Rough figures, taken from calculations and perturbed at random

With approximate HSE06, we obtain for the V_O-V_Si complex in orthorhombic Si2N2O (remark: v_Si can rearrange into a lower defect) a E_B (neutral) of 3.71 eV.